Approximate values from a learned model for possibly hypothetical materials:

compound; method; remark; barrier height for holes going from the film to the substrate [eV]
InGaAs₂(001) [zincblende (100)]/orthorhombic BaTiO₃(100) interface; ML-r2SCAN+rVV10 with HSE06 band edges; -; 2.8
InSe(0001) (P-6m2)/ZnTe(110) interface; ML-r2SCAN+rVV10 with HSE06 band edges; -; -0.3
P63mc CdS(11-20) on P-3m1 MgBr2(0001); ML-r2SCAN+rVV10 with HSE06 band edges; -; 1.4
GeSb₂Te₄(0001)/KCl(110) interface; ML-r2SCAN+rVV10 with HSE06 band edges; -; 2.7
NaI(110)/tetragonal ZrO₂(001) interface; ML-r2SCAN+rVV10 with HSE06 band edges; -; 2.2
BaNb₂O₆(021)/BP(110) interface; ML-r2SCAN+rVV10 with HSE06 band edges; -; -3.2
P21/m TiS3(001) on Ia-3 Gd2O3(110); ML-r2SCAN+rVV10 with HSE06 band edges; 4f levels left out; 0.3
ε-GaSe(0001)/Li₂Te(110) interface; ML-r2SCAN+rVV10 with HSE06 band edges; -; -0.2